Surrogate-model predictions

Crystal & Space group & System & Theory & Result \\
\hline
wurtzite AlN & - & nearest-neighbour configuration of As occupying one N site and one C atom in an interstitial position & ML-estimated HSE06 & binding energy, neutral complex from neutral partners 0.77 eV \\
wurtzite BeO & P63mc & yttrium atom occupying a beryllium site paired with a vacancy on the oxygen site & ML-estimated HSE06 & energy gain upon Y_Be(+1) + v_O(+1) → Y_Be–v_O(+2) 1.33 eV \\
monoclinic ZrO2 & P21/c & nearest-neighbour configuration of substitutional F on the O site and Te at a site normally held by O & ML-predicted HSE06 & charge-conserving binding energy for F_O(+1) + Te_O(+6) → F_O–Te_O(+7) -0.58 eV \\
low quartz (SiO2) & - & Sn on the Si site paired with a K_i interstitial & ML-predicted HSE06 & binding energy for E_F pinned at mid-gap 0.22 eV \\